Neural-network predictions for materials that may not exist.

| compound | space group | system | functional | remark | result |
|---|---|---|---|---|---|
| cubic BiLu3S6 | Ia-3 | (111)-oriented surface | ML-r2SCAN | - | surface energy 0.53 J m-2 |
| BaReO4 | I-4 | (100) surface | ML-r2SCAN+U+rVV10 | - | E_vac − E_VBM 4.30 eV |
| ZnTe/CdS0.1875Se0.8125 on InAs(001) | - | - | ML-HSE06+SOC | this method failed a lab check | valence-band edge of ZnTe above that of CdS0.1875Se0.8125 0.85 eV |
| orthorhombic CrMoF7 | C2221 | - | ML-r2SCAN+U+rVV10 | - | predicted Eg 2.16 eV |
| orthorhombic Y4SSe5 | Fdd2 | - | ML-r2SCAN+rVV10 | - | predicted Eg 1.43 eV |
| Li on GaAs(001) | - | - | ML-r2SCAN | - | interfacial energy -2.67 J m-2 |
| tetragonal Sn2Ni2Ba | I4/mmm | - | ML-r2SCAN | without LO-TO splitting | maximum zone-center phonon frequency (no LO-TO splitting) 195 1/cm |
| triclinic BiAu6F12 | P-1 | (001)-oriented surface, from the bulk band edges | ML-r2SCAN | - | E_vac − E_VBM 6.48 eV |
| triclinic C17H20O3 | P-1 | - | ML-HSE06 | - | predicted Eg 4.14 eV |
| tetragonal Sn2ZnCaAs4 | I-4 | Al substituting for Ca | ML-HSE06 | further charges may be stable | (+/0) defect level above the top of the valence band 0.82 eV |
| monoclinic NbTe2 (20-1) on a NaCl-type NaI (100) substrate | - | - | ML-r2SCAN+rVV10 | this method failed a lab check | work of separation W_sep 0.22 J m-2 |
| glassy ZnO–WO3–MgO–TiO2 (50 mol% ZnO, 22 mol% WO3, 19 mol% MgO, 9 mol% TiO2) | - | - | ML-r2SCAN | a learned potential made the glass | static dielectric constant 13.9 |
| rhombohedral SbAsO3 | R3m | - | ML-r2SCAN | - | effective hole mass 2.13 mₑ |
| monoclinic PtMnLi2O6 | C2 | - | ML-r2SCAN | - | rigidity modulus 44.9 GPa |
| tetragonal SnZnAg2Te4 | I-4 | for T = 300 K | ML-r2SCAN | - | isotopically pure lattice thermal conductivity 1.65 W/m·K |
| orthorhombic Zn2SrSi | Cmcm | - | ML-r2SCAN | - | plasma frequency 3.74 eV |